| formula | space group | case | theory | workfunction [eV] |
|---|---|---|---|---|
| Ag2V2Ti(111) | #123 | - | ML-r2SCAN | 3.98 |
| In4TeBi4 | I4/m | (001) surface | ML-r2SCAN+rVV10 | 4.19 |
| Y4ZnN3(11-20) | #194 | - | ML-r2SCAN | 2.51 |
| Mn3Nb(10-11) | #166 | - | ML-r2SCAN | 3.92 |
| PdSr3P4(001) | #71 | - | ML-r2SCAN | 1.77 |
| Sn9Ag4Ca16Ba5(113) | #38 | - | ML-r2SCAN | 2.90 |
| Ta2GeC(20-25) | #160 | - | ML-r2SCAN | 4.01 |
| Cs9AlO4 | I4/mcm | (001) surface | ML-r2SCAN | 2.00 |